Estimates, from a fitted model

For each compound: ML-estimated hardness H [GPa]; ML-estimated volume per atom [Å³]; ML-estimated Young's modulus [GPa]
HfFe3 is 7.0 13.7 196
YSi$_{0.02}$B$_{0.98}$Rh$_{3}$ is 7.5 14.4 213
CeYGaIr$_{2}$ is 5.6 21 96
Cs3Be2F7 is 1.46 19.0 26.1